The following values are all machine-learning estimates of the named functional's results, rather than calculations or measurements. Some random noise has been added.

For an interstitial Nb atom and Co occupying one Ti site side by side in anatase TiO2, estimated HSE06 gives the association energy (energy released on pairing, with all species neutral) as 4.39 eV.
The value we adopt for the estimated r2SCAN+rVV10 work of adhesion (energy per area to part the interface into relaxed surfaces, leaving the impurity where the energy is lower) of the TiN(001)/rhombohedral trifluoride-type AlF3(01-12) interface with 10.4 atoms of H per square nanometre (remark: this method failed a lab check: a work of adhesion's change between two substrates) is about 0.84 J/m2.
Here the binding energy (separated minus paired, all defects neutral) for Nb at an interstitial site next to one Ta atom in place of a host Al atom in Al2O3 (R-3c) is given by estimated HSE06 as 2.39 eV.
When a defect pair in rhombohedral LaAlO3 with interstitial Ta next to a single Li atom replacing Al is treated with estimated HSE06, the neutral-pair binding energy (positive when the pair is more stable than its separate neutral parts) is about 9.34 eV.
Estimated r2SCAN predicts the impurity-modified work of separation for CuZn(110) in contact with A-type sesquioxide-type La2O3(0001) across an interface containing 6.4 Si atoms per square nanometre (remark: not checked against measurements) to be about 0.9 J/m².
The estimated HSE06 functional places the defect binding energy (pair and separate parts all uncharged, positive means bound) for the first-neighbour pair formed by F on the Si sublattice and a single Si vacancy in SiGe, ordered as zinc blende (the real alloy is random) at 2.0 eV.
Note that the estimated HSE06 neutral-pair binding energy (positive when the pair is more stable than its separate neutral parts) for the Cu_Zr substitutional defect adjacent to the Si vacancy in ZrSiO4 is about 1.3 eV.
In this work, the work of separation for a layer of Os(0001) on a substrate of C-ended WC(0001) (tungsten carbide structure) with O at an areal density of 12.5 nm^-2 sandwiched between them (remark: not checked against measurements) at the estimated r2SCAN level is 0.58 J/m².
Estimated HSE06 | a defect pair in SiGe, ordered as zinc blende (the real alloy is random) with the Si vacancy next to W at an interstitial site | pair stabilization energy (energy saved by combining two neutral defects into a neutral complex) | 2.4 eV
The value we adopt for the estimated HSE06 attachment energy (one extra neutral interstitial joining a neutral cluster, positive if bound) of one S atom in an interstitial position added to the vacancy-centred Si2V cluster in Ge (Fd-3m) is 3.9 eV.
We report the estimated HSE06 total association energy (energy released when the vacancy and all dopants come together, all species neutral) for a vacancy whose nearest neighbours include two As and two Zn in silicon as about 7.29 eV.
Density functional theory with estimated HSE06 puts the binding energy (drop in energy from two distant neutral defects to one neutral pair) for the nearest-neighbour pair of the Cd-on-Ge substitution and Co on a host lattice site in germanium at 0.4 eV.
What does estimated r2SCAN give for the bulk-to-interface segregation energy of Ta2Si on Si(001) with Sb on the Si sublattice at the interface (remark: an idealized interface)? -0.46 eV.
Result for Zr at an interstitial site placed at the ScPd2Ga (relaxed from COD 1523491)-on-Si(001) interface (remark: an idealized interface), estimated r2SCAN level, solute segregation energy (energy with the dopant at its preferred interface site less that with it in the semiconductor): -1.7 eV.
Method: estimated r2SCAN; property: interface segregation energy; structure: Si at a site normally held by Ge in the interfacial region of PdGe (MnP type)/Ge(001) (remark: an idealized interface); value: about -0.41 eV.
Within estimated HSE06, the binding energy (neutral pair relative to its separate neutral parts, positive if bound) for the W interstitial immediately neighbouring the In vacancy in zinc-blende InP comes to about 4.61 eV.
